# Estimates from a network trained on simulations (not first-principles results)

When Ni6CuInN2 [Fmmm, #69] is calculated with ML-DFT-r2SCAN, the bulk elastic modulus is 200 GPa.

When a-Ti0.39Al0.34Sc0.27O1.69 is calculated with ML-r2SCAN+rVV10 (remark: a learned potential made the glass), the mass density ρ_m is 3.7 g/cm³.

When 2L-CoNiTe4 is calculated with ML-r2SCAN+rVV10 (remark: this method failed a lab check), the energy per unit area required to separate the layers is 0.71 J m⁻².

When Ba7Cd3Sb5I3Br2 [C2/c, #15] is calculated with ML-r2SCAN+rVV10, the hole effective mass m_h* is 0.8 m_e.

When a film of Bi(0001) on CrB-structured VB(101) is calculated with ML-r2SCAN+rVV10 (remark: this method failed a lab check), the reversible work per unit area to separate the interface into two free surfaces is 1.4 J m⁻².

We ran ML-r2SCAN+rVV10 on a-Hf0.36H0.31B0.18C0.15 (density 2.413 g/cm³) (remark: a learned potential made the glass) and found that its E is 213 GPa.

When MnGeCoPt [F-43m, #216] is calculated with ML-DFT-r2SCAN, the estimated E_gap is 0.0 eV.

When silver antimony disulfide [P31c, #159] is calculated with ML-DFT-r2SCAN, the clamped-ion permittivity ε_∞ computed with the r2SCAN functional is 10.

When Sr5Sn2N6 [P-4m2, #115] (temperature: 300) is calculated with ML-DFT-r2SCAN, the isotropic average of the lattice thermal conductivity tensor at room temperature without isotopic disorder (phonon Boltzmann equation, r2SCAN meta-GGA) is 1.8 W/m·K.

We ran ML-r2SCAN+rVV10 on ZrS2(0001) [P-3m1] on top of HfSe3(001) [P21/m] (remark: this method failed a lab check) and found that its work per unit area to separate the interface into two free surfaces is 0.3 J m⁻².

We ran ML-r2SCAN+rVV10 on the (1-22) facet of SiNb2Cl6 [P-1, #2] and found that its γ_surf is 0.2 J m⁻².

We ran ML-r2SCAN+rVV10 on the (31-1) facet of Na4Cu3Ag3SeCl10 [C2/m, #12] and found that its work function is 5.3 eV.

When Sr3La3Tl4Ag3S12 [C2/c] is calculated with ML-r2SCAN+rVV10 (remark: without LO-TO splitting), the highest-frequency Γ mode without LO–TO splitting is 302 1/cm.

We ran ML-DFT-r2SCAN on TaVO3F4 [Cc, #9] and found that its CBM effective mass is 2.7 m_e.

When SrGeO2 [P4/n, #85] is calculated with ML-DFT-r2SCAN, the CBM effective mass is 0.8 m_e.

When In(SO4)(OH) [C2/c, #15] is calculated with ML-DFT-HSE06, the estimated E_gap is 5.4 eV.

We ran ML-r2SCAN+rVV10 with HSE06 band edges on monolayer WSe2 on Zn(0001) (remark: this method failed a lab check) and found that its n-type barrier height is 0.7 eV.

When La4Bi2O9 [P1, #1] is calculated with ML-DFT-r2SCAN, the hole effective mass m_h* is 6 m_e.

We ran an ML model of a dielectric-dependent hybrid with spin–orbit coupling on a β-AlIn0.5Ga0.5O3/β-AlIn0.25Ga0.75O3 heterostructure on a (010) β-Al0.25Ga1.75O3 substrate (remark: this method failed a lab check) and found that its band offset VBM(β-AlIn0.5Ga0.5O3) − VBM(β-AlIn0.25Ga0.75O3) is 0.0 eV.

We ran ML-DFT-HSE06 on Ba2PdPtO6 [P-1, #2] and found that its estimated E_gap is 2.1 eV.

We ran ML-DFT-PBEsol on MnCuZnP2 [Pm, #6] and found that its rigidity modulus is 47 GPa.

We ran ML-DFT-r2SCAN on the (010) facet of NaLa2Pd3 [Cmcm, #63] and found that its γ_surf is 0.5 J m⁻².

We ran ML-DFT-HSE06 on the (010) facet of SrMnZr2O6 [C2/c, #15] (from the bulk band edges) and found that its E_vac − E_VBM is 5.3 eV.

We ran an ML model of a dielectric-dependent hybrid with spin–orbit coupling on an AgTa0.25Nb0.75O3/PbHf0.25Sn0.75O3 heterostructure on a (001) AgNb0.75Sb0.25O3 substrate (remark: this method failed a lab check) and found that its band offset CBM(PbHf0.25Sn0.75O3) − CBM(AgTa0.25Nb0.75O3) is 0.9 eV.

We ran ML-r2SCAN+rVV10 on VSbP [Pmm2, #25] and found that its ΔH_f is -0.4 eV atom⁻¹.

We ran ML-r2SCAN+rVV10 with HSE06 band edges on a CoSi2(110) [Fm-3m]/Al2O3(0001) [R-3c] Schottky contact (remark: this method failed a lab check) and found that its n-type barrier height is 4.8 eV.

When Sr13Al12Zn3Sn6Pt3 [R3m] is calculated with ML-DFT-r2SCAN, the estimated E_gap is 0.0 eV.

We ran ML-DFT-r2SCAN on Pt2Si deposited on AlGaN2(0001) and found that its areal energy density of the interface is 1.4 J m⁻².

We ran ML-DFT-r2SCAN on Cu with Sr in solid solution (450 K) and found that its free energy change per solute atom on segregation from the bulk to grain boundaries is -2.0 eV.

We ran ML-r2SCAN+rVV10 on strontium metavanadate [Fddd, #70] and found that its rigidity modulus is 26 GPa.

We ran ML-r2SCAN+rVV10 on bismuth tetroxide [C2/c, #15] and found that its estimated E_gap is 1.6 eV.

When Sr10(PO4)6Se [P-3, #147] (temperature: 300 K) is calculated with ML-DFT-r2SCAN, the lattice thermal conductivity κ_pure of isotopically pure material is 0.9 W/m·K.